Properties predicted by machine learning for possibly hypothetical materials.

formula	symmetry	theory	ε′(633 nm)
Y$_{2}$ZnMgO	P4/mmm	ML-r2SCAN	3
GaAl3	P4/mmm	ML-r2SCAN	-51
La4RhIrAu2	P2/m	ML-r2SCAN	-7
Mg$_{8}$Zr$_{4}$Ni$_{18}$Sb$_{3}$	P4/mmm	ML-r2SCAN	-2
Sr3FeSi2Sn12	P63mc	ML-r2SCAN	-7
Ga$_{2}$Pd$_{3}$In$_{6}$	P-62m	ML-r2SCAN	-19
Co$_{6}$CuAl$_{2}$	P31m	ML-r2SCAN	-7
Y$_{2}$Ni$_{4}$Zn$_{3}$	Fmmm	ML-r2SCAN	-7